# Surrogate-model predictions for known or invented materials

* CsCN7 [P212121]: ML-DFT (r2SCAN) effective mass of electrons 10.6 m₀
* K2Ca4Si8O21 [P-1]: ML-DFT (r2SCAN) effective mass of electrons 0.51 m₀
* MgPtIrO6 [P-31c]: ML-DFT (r2SCAN) effective mass of electrons 3.6 m₀
* arsenic trisulfide [Pnma]: ML-r²SCAN, over all directions effective mass of electrons 0.46 m₀
* C10H10Ga2O6 [Cc]: ML-r²SCAN+rVV10 effective mass of electrons 4.4 m₀
* AsHS3 [P3_121]: ML-DFT (r2SCAN) effective mass of electrons 1.02 m₀
* barium titanium sulfide [C2/m]: ML-HSE06+SOC effective mass of electrons 0.90 m₀
* MgNi(CO3)2 [R-3]: ML-DFT (r2SCAN) effective mass of electrons 8.6 m₀
* Ta2Ga3Ge3AsS11 [P1]: ML-DFT (r2SCAN) effective mass of electrons 1.14 m₀
* (HNO3)(XeF2) [P3m1]: ML-r²SCAN+rVV10 effective mass of electrons 2.39 m₀
* potassium tetraselenoantimonate [Pnma]: ML-r²SCAN+rVV10 effective mass of electrons 0.70 m₀
* CH7CuN9 [C2/c]: ML-HSE06 with spin-orbit coupling where it matters effective mass of electrons 16.5 m₀